Estimated by a model fitted to DFT

Calculations on interstitial Cl next to interstitial Cu in ceria (CeO2) (Fm-3m) with ML-hybrid DFT (HSE06) yield a binding energy for neutral pair from neutral constituents (energy cost of separating the pair) of 1.32 eV.

Calculations on N_i migration in 4H-SiC (q=+1) with surrogate DFT (r2SCAN) yield a migration barrier of 2.48 eV.

With ML-predicted DFT (r2SCAN), we obtain for Na_i migration in tetragonal ZrO2 (q=+1) a migration barrier of 2.11 eV.

With estimated hybrid DFT (HSE06), we obtain for a Cu interstitial defect neighboring Ga-site Al in beta-Ga2O3 (No. 12) a binding energy for Al_Ga (q = 0) + Cu_i (q = +1) -> (Al_Ga-Cu_i) (q = +1) (energy cost of separating the pair) of 0.04 eV.

Calculations on Zr-site Y neighboring Zr-site Lu in HfZrO4 (No. 7) (compositionally ordered alloy) with ML-hybrid DFT (HSE06) (remark: shallow levels aren't counted) yield a (2+/+) double donor level above the valence band of 0.38 eV.

Calculations on a Cl interstitial defect neighboring Al-site Sr in sapphire (Al2O3) with ML-predicted hybrid DFT (HSE06) yield a binding energy for Sr_Al (q = 0) + Cl_i (q = +1) -> (Sr_Al-Cl_i) (q = +1) (energy cost of separating the pair) of 1.06 eV.

With surrogate hybrid DFT (HSE06), we obtain for Si-site P neighboring Si-site Ni in Si2N2O (No. 36) a binding energy for Ni_Si (q = -2) + P_Si (q = +1) -> (Ni_Si-P_Si) (q = -1) (energy cost of separating the pair) of 1.81 eV.

Calculations on Hf-site K neighboring Hf-site Ca in m-HfO2 with ML-predicted hybrid DFT (HSE06) yield a binding energy for Ca_Hf (q = 0) + K_Hf (q = -1) -> (Ca_Hf-K_Hf) (q = -1) (energy cost of separating the pair) of 1.56 eV.

Calculations on In_i migration in bulk 2H-MoS2 (q=+3) with estimated DFT (r2SCAN) yield a migration barrier of 1.29 eV.

Calculations on Te migration by the vacancy mechanism in TaN (P-6m2) (WC-type, on N's site, paired with a vacancy of N) with ML-predicted DFT (r2SCAN) yield a migration barrier of 5.61 eV.

Calculations on a Mn interstitial defect neighboring Sn-site Ga in rutile SnO2 with ML-predicted hybrid DFT (HSE06) yield a binding energy for neutral pair from neutral constituents (energy cost of separating the pair) of 3 eV.

With ML-estimated hybrid DFT (HSE06), we obtain for Al-site Fe neighboring Al-site As in 2H-AlN a binding energy for As_Al (q = +2) + Fe_Al (q = 0) -> (As_Al-Fe_Al) (q = +2) (energy cost of separating the pair) of 0.02 eV.

With ML-hybrid DFT (HSE06), we obtain for Ga-site Y neighboring Ga-site Re in wurtzite GaN a binding energy for neutral pair from neutral constituents (energy cost of separating the pair) of 0.24 eV.

With ML-predicted DFT (r2SCAN), we obtain for Fe_i migration in zincblende ZnTe (q=0) a migration barrier of 0.41 eV.

Calculations on a N vacancy defect neighboring Si-site Hf in beta-Si3N4 with surrogate hybrid DFT (HSE06) yield a binding energy for Hf_Si (q = 0) + Vac_N (q = -1) -> (Hf_Si-Vac_N) (q = -1) (energy cost of separating the pair) of 2.04 eV.

Calculations on F-site N neighboring Ca-site Ga in fluorite CaF2 with estimated hybrid DFT (HSE06) (remark: shallow levels aren't counted) yield a (4+/3+) transition level above the valence band of 1.3 eV.